ML-r2SCAN meta-GGA predicts that Al0.6Sc0.2Ti0.13Si0.07O1.6 glass (remark: a learned potential made the glass) has an estimated band gap Eg including band-tail states of 3.32 eV.
ML-HSE06 with spin-orbit coupling where it matters, over all directions predicts that monoclinic Br4ClPbTe (Pm, monoclinic) (carriers: electrons) has an electron effective mass of 1.50 m₀.
ML-r2SCAN meta-GGA predicts that monoclinic Ba2InNbO6 (C2/m, monoclinic) has a bulk modulus K of 155 GPa.
ML-r2SCAN meta-GGA gives the (311) surface of monoclinic AlPdScTe5 (C2/m, monoclinic) an electron work function of 5.22 eV.